Estimated by a model fitted to DFT

crystal; theory; remark; work of separation [J/m²]
Ta(110)/Sr2Ta2O7(010) interface; ML-r2SCAN+rVV10; this method failed a lab check: work of separation; 1.4
InBi(102)/Te(10-10) interface; ML-r2SCAN+rVV10; this method failed a lab check: work of separation; 0.3
V2AlC(0001)/CuAu(001) interface; ML-r2SCAN+rVV10; -; 4.1
Nb3B2(100)/LaS(100) interface; ML-r2SCAN+rVV10; -; 1.8
VB2(10-12)/KCl(110) interface; ML-r2SCAN+rVV10; this method failed a lab check: work of separation; 1.1
Ta(110) on Mo5Si3(101) (W5Si3 structure); ML-r2SCAN+rVV10; this method has passed no lab check, and failed one on pairs that react; 4.8
Cmc21 Gd3GaO6(110) on F-43m ZnTe(110); ML-r2SCAN+rVV10; -; 0.5
ZrSi2(010)/ZrS3(001) interface; ML-r2SCAN+rVV10; this method failed a lab check: work of separation; 2